Properties predicted by machine learning for possibly hypothetical materials (not calculations).

ML-r²SCAN gives CsRb$_5$HgBH$_{11}$ in #155 an E$_{form}$ of -0.25 eV atom⁻¹.